Learned estimates of DFT results for known or invented materials

compound  space group  functional  result
SrLa2Mg9Ru3  P4  ML-DFT (r2SCAN)  C_abs/V of a small sphere in water (400–700 nm) 19.7 μm²/μm³
AgPd2F12  C2/c  ML-DFT (r2SCAN)  second-order elastic constant C33 53 GPa